Machine-learning estimates, not calculations

wurtzite OZn (P6₃mc), Ca(Zn)–Ti(Zn) | surrogate HSE06 hybrid DFT (remark: shallow levels aren't counted) | (2+/+) CTL above the VBM 2.35 eV
β-Ga₂O₃, Liᵢ–Mnᵢ | surrogate HSE06 hybrid DFT | binding energy Eb (energy cost of separating the pair) for EF at midgap -0.62 eV